Estimated by a model fitted to DFT

compound  method  work of separation per unit area [J/m2]
P4/mmm Ba2Nb5O9(001) on P6/mmm YGa2(0001)  estimated r²SCAN+rVV10  2.2
Ca₄P₂O(001) [I4/mmm] grown on ZnTe(100) [F4̄3m]  estimated r²SCAN+rVV10  0.9